| crystal | theory | remark | predicted Eg (Tauc) [eV] |
|---|---|---|---|
| a-Si16Ge8S50Se26 | ML-r2SCAN with HSE06's shift | a learned potential made the glass; this method failed a lab check | 2.17 |
| a-Si27Te55Ag18 | ML-r2SCAN with HSE06's shift | a learned potential made the glass; this method failed a lab check | 0.64 |
| a-Ge46Pd20Se34 | ML-r2SCAN with HSE06's shift | a learned potential made the glass; this method failed a lab check | 0.87 |
| amorphous 57Ta2O5–43In2O3 (mol%) | ML-r2SCAN with HSE06's shift | a learned potential made the glass; this method failed a lab check | 4.34 |